# A fitted model's guesses for real and hypothetical materials (not first-principles results)

tetragonal SnGd2BaO5 [P4/mbm] / ML-r2SCAN meta-GGA (remark: without LO-TO splitting) / highest phonon wavenumber at q = 0 (without LO–TO splitting) 682 cm-1
triclinic AlSmO3 [P-1] / ML-r2SCAN meta-GGA (remark: without LO-TO splitting) / highest phonon wavenumber at q = 0 (without LO–TO splitting) 850 cm-1
orthorhombic Ta2La24O41 [P222] / ML-r2SCAN meta-GGA (remark: without LO-TO splitting) / highest phonon wavenumber at q = 0 (without LO–TO splitting) 658 cm-1
triclinic RaP8 [P-1] / ML-r2SCAN meta-GGA (remark: without LO-TO splitting) / highest phonon wavenumber at q = 0 (without LO–TO splitting) 483 cm-1